Estimates, from a fitted model

For each compound: ML-estimated band gap [eV]; ML-estimated total thermal conductivity [W/mK]; ML-estimated zero-frequency dielectric constant; ML-estimated Young modulus [GPa]; ML-estimated bulk modulus K [GPa]
Na3GaAs2 | 1.10, 1.7, 13.7, 39.3, 30
Zn0.85Ca0.15O | 3.49, 6.6, 9.1, 97, 120
Lu0.03BaYb1.97NiO5 | 2.90, 3.0, 20.2, 157, 120
Ba3IS4Tl (I4/mcm) | 2.53, 0.64, 12.7, 42.0, 33
Ba3Nb3O12Sc | 3.93, 1.2, 41.5, 166, 120
BeI5Tl3 | 3.05, 0.33, 12.8, 16.6, 14
Br3EuTl | 2.48, 0.59, 10.5, 23.2, 20
K1.8Na0.2SeO4 | 5.16, 1.3, 6.6, 36.4, 29
Ge3O12Y4 | 5.47, 5.1, 10.0, 144, 120
La3Al0.6Ga0.4CuSe7 | 1.94, 0.79, 15.0, 72, 57
Li2.99Na0.01AlP2 | 2.65, 5.1, 12.1, 96, 50
EuAgPSe4 | 2.01, 0.8, 11.7, 36.8, 33
Hg3Na2Se4 (Ibam) | 1.57, 0.48, 17.4, 33.3, 30
ScTeBr0.85I0.15 | 1.42, 1.9, 13.7, 39.4, 24
Sr2Mn0.9Ni0.1Ge2S6O | 3.02, 1.1, 9.4, 52, 48
OPdS | 1.34, 13, 9.8, 57, 46
Cs6Eu3F19K3Tl | 4.20, 1.2, 8.1, 39.9, 33
Ba3GeP2Se8 | 1.85, 0.64, 12.9, 39.9, 30
Ag6BrPSe5 | 1.51, 0.22, 12.5, 29.8, 41
SnH5CI2.42Br0.58N2 | 1.71, 1.1, 7.1, 13.9, 10
O11Pr4Ta2 | 4.06, 1.9, 24.5, 173, 140
In2BaS3.12Se0.88 | 2.89, 1.0, 10.8, 46.1, 34
BOPZn | 2.55, 13, 10.1, 191, 130
As0.95Sb0.05PRu (Pmn2_1) | 0.79, 16, 28.3, 288, 170